Estimated by a model fitted to DFT

crystal; theory; remark; ideal work of separation (W_sep) [J m-2]
half-Heusler ZrCoBi(110) covered by orthorhombic Pd3S(001); ML-estimated r²SCAN+rVV10; this method failed a lab check: work of separation; 2.43
hexagonal Ti(0001) covered by hexagonal Ti5Si3(10-10); ML-estimated r²SCAN+rVV10; -; 4.39
cubic Rb2Te(111) covered by cubic PbS(110); ML-estimated r²SCAN+rVV10; -; 0.35
zinc-blende ZnTe(111)A covered by hexagonal Nb2GaC(0001); ML-estimated r²SCAN+rVV10; this method failed a lab check: work of separation; 2.16